Compound  Functional  Remark  Work of separation with slabs frozen at the interface geometry [J/m^2]
NbV/a-HfO2 gate stack  ML-r²SCAN  a learned potential made the glass  3.33